Q: What does ML-r2SCAN+rVV10 with HSE06 band edges give for a cubic Ag(110)/hexagonal Na3Sb(10-11) Schottky contact (remark: this method failed a lab check)?
A: The Ec − EF at the interface is 0.01 eV.

Task: estimate the ML-r2SCAN+rVV10 with HSE06 band edges result for I41md NbP(001) on I4/mcm Ba3TiS5(001) (remark: this method failed a lab check).
Answer: Ec − EF at the interface 0.48 eV

Q: What does ML-r2SCAN+rVV10 with HSE06 band edges give for Pm-3m ScPt3(110) on Pm-3m RbAu(110) (remark: this method failed a lab check)?
A: The Ec − EF at the interface is -0.06 eV.

Task: estimate the ML-r2SCAN+rVV10 with HSE06 band edges result for an orthorhombic ZrSi2(010)/hexagonal ScAl3C3(0001) Schottky contact (remark: this method failed a lab check).
Answer: Ec − EF at the interface 0.62 eV

Q: What does ML-r2SCAN+rVV10 with HSE06 band edges give for a hexagonal TaB2(10-12)/orthorhombic SnS(100) Schottky contact (remark: this method failed a lab check)?
A: The Ec − EF at the interface is 0.19 eV.

Task: estimate the ML-r2SCAN+rVV10 with HSE06 band edges result for P63/mmc Tl(10-10) on I41/amd HfSiO4(110) (remark: this method failed a lab check).
Answer: Ec − EF at the interface 1.90 eV

Q: What does ML-r2SCAN+rVV10 with HSE06 band edges give for a trigonal Co2AlSi2(0001)/trigonal MgBr2(0001) Schottky contact (remark: this method failed a lab check)?
A: The Ec − EF at the interface is 2.44 eV.

Q: What does ML-r2SCAN+rVV10 with HSE06 band edges give for Cmcm Zr3AlN(001) on P63/mmc YSF(0001) (remark: this method failed a lab check)?
A: The Ec − EF at the interface is 0.33 eV.